Machine-learning estimates, not calculations

{"formula": "baddeleyite-type HfO2", "case": "C on O's site next to Cu on Hf's site", "xc": "ML-predicted HSE06", "remark": "shallow levels aren't counted", "-3/-4 charge-state transition energy above the VBM [eV]": 4.17}
{"formula": "β-Ga2O3", "case": "nearest-neighbour pair of the Ta-on-Ga substitution and substitutional Ge on the Ga site", "xc": "surrogate HSE06", "remark": "shallow levels aren't counted", "ε(+3/+2) referenced to the valence band edge [eV]": 3.01}